Compound, Functional, Remark, Interfacial work of separation [J/m2]
AlSb(110) on a RbLaO₂(0001) substrate, ML-r²SCAN+rVV10, this method failed a lab check, 0.25
Hf₃Si₂(100) on a MgO(100) substrate, ML-r²SCAN+rVV10, this method failed a lab check, 1.19